Surrogate-model predictions

- diamond cubic Si in Fd-3m, substitutional Pd on the Si sublattice beside B in place of one Si atom: ML-estimated HSE06 stabilization energy of the pair in B_Si(-1) + Pd_Si(+2) → B_Si–Pd_Si(+1) 0.71 eV
- Ge, Sr in interstitial configuration, q = +2, diamond-cubic: ML-estimated r2SCAN rate-limiting migration barrier 1.39 eV